Predictions of a model fitted to DFT for possibly hypothetical materials (not simulated directly)

Sr32Zn7Ag (space group Cmce)
functional: ML-PBEsol
bulk resistivity at room temperature: 79 micro-ohm cm

Mg2Al2S5 homobilayer
functional: ML-r²SCAN+rVV10
remark: this method failed a lab check
separation energy per unit area: 0.246 J m⁻²

a-Ge3S88Te9
functional: ML-r²SCAN+rVV10
remark: a learned potential made the glass
elastic modulus (E): 11.0 GPa

LaSc2P3 (space group Immm)
functional: ML-HSE06
estimated electronic band gap: 0.00 eV

CsRbBa3RuTa3O13 (space group Amm2)
functional: ML-r²SCAN+rVV10
modulus of elasticity in shear: 71 GPa

a-Si0.77Zr0.23O0.8N0.8
functional: ML-r²SCAN with HSE06's shift
remark: a learned potential made the glass; this method failed a lab check
estimated Tauc gap: 3.75 eV

LiSr2(CN2)I3 (space group P1)
functional: ML-r2SCAN
hole effective mass m_h*: 3.6 m_0

Ge19S22 (space group Amm2)
functional: ML-r2SCAN
remark: without LO-TO splitting
highest Γ-point phonon frequency: 367 cm^-1

amorphous 79.4HfO2–14.8ZnO–5.8Sc2O3 (mol%)
functional: ML-r²SCAN+rVV10
remark: a learned potential made the glass
formation energy per atom: -3.53 eV atom⁻¹

kesterite Ag2ZnSiSe4, N_{Se} center
functional: ML-DD-RSH-CAM
remark: further charges may be stable
ε(0/1−) − E_v: 0.34 eV

CsNbO3 (space group P4mm), Mg on Nb's site, in the growth that favours it most
functional: ML-r²SCAN with HSE06 band edges
remark: further charges may be stable
energy of defect formation with the Fermi level at the gap centre: 1.38 eV

film of a-Nb0.8Sr0.2O1.6N0.4 on Si3Ge
functional: ML-r²SCAN with hybrid band edges
remark: a learned potential made the glass; this method failed a lab check
barrier height for electrons going from Si3Ge to Nb0.8Sr0.2O1.6N0.4: 0.31 eV

Ga2SeO6 (space group P42/mnm), Ga on Se's site
functional: ML-r²SCAN with HSE06 band edges
remark: further charges may be stable
ε(0/1−) − E_v: 0.55 eV

orthorhombic perovskite-type LaGaO3 (100) covered by Ir (111)
functional: ML-r²SCAN+rVV10 with HSE06 band edges
n-SBH: 2.50 eV

KTaO3/SrHfO3 heterostructure on LSAT(001)
functional: an ML model of a dielectric-dependent hybrid + SOC
remark: this method failed a lab check
barrier height for electrons going from KTaO3 to SrHfO3: 2.44 eV

MgCaWO4 (10-11) (space group R3)
functional: ML-r2SCAN
E_surf: 1.31 J m⁻²

amorphous SiO2/HfO2 stack with an oxide layer whose cations are 50% tin and 50% strontium
functional: ML-r2SCAN
remark: a learned potential made the glass; this method failed a lab check; the HfO2 is largely crystalline
threshold voltage shift: -0.634 V

NiAl/4H-SiC (000-1) stack
functional: ML-r2SCAN
interfacial energy per unit area (γ_int): 2.07 J m⁻²

MgBe3C2 (space group P63mc), (10-10) surface, from the bulk band edges
functional: ML-r2SCAN
VBM depth below vacuum: 3.26 eV

Ga solute in Ti at 400 K
functional: ML-r2SCAN
ΔG_seg at grain boundaries: -0.23 eV

BaPd3Ge (space group P4mm)
functional: ML-r²SCAN+rVV10
modulus of elasticity in shear: 31.6 GPa

PtIn8O8 (space group Fm-3m), at 300 K
functional: ML-r2SCAN
isotopically pure lattice thermal conductivity: 12.5 W/m·K

In0.5Al0.125Ga0.375P/Zn0.1875Mg0.8125S0.9375Te0.0625 heterostructure on Si0.25Ge0.75(110)
functional: ML-HSE06 + SOC
remark: this method failed a lab check
barrier height for electrons going from In0.5Al0.125Ga0.375P to Zn0.1875Mg0.8125S0.9375Te0.0625: 0.19 eV

Mn3Hf/a-SiO2 interface
functional: ML-r2SCAN
remark: a learned potential made the glass
work of separation with slabs frozen at the interface geometry: 2.35 J m⁻²

amorphous Fe52B24Ti18Zr6
functional: ML-r2SCAN
remark: a learned potential made the glass
mass density (ρ): 6.50 g/cm3

amorphous Zn45Si27W21Ge7 oxide
functional: ML-r²SCAN+rVV10
remark: a learned potential made the glass
formation energy per atom: -2.19 eV atom⁻¹

PbZrO3/KTaO3 on BaHf0.75Ge0.25O3(001)
functional: an ML model of a dielectric-dependent hybrid + SOC
remark: this method failed a lab check
barrier height for electrons going from PbZrO3 to KTaO3: -0.57 eV

BaNi2O4 (space group I41/a)
functional: ML-r²SCAN+rVV10
modulus of elasticity in shear: 35.1 GPa

CuAu6In2 (space group P42/mnm), (110) surface
functional: ML-r2SCAN
vacuum work function: 4.67 eV

Ta3Al3Fe2Ir3Os (space group Pmmm)
functional: ML-r2SCAN
estimated electronic band gap: 0.00 eV

Ba2CaY2Pd4Au9 (0001) (space group P3m1)
functional: ML-r2SCAN
vacuum work function: 2.27 eV

ordered Hf0.875Zr0.125O2 (space group P-1), Mg_{Hf} center
functional: ML-HSE06
remark: further charges may be stable
ε(0/1−) − E_v: 0.86 eV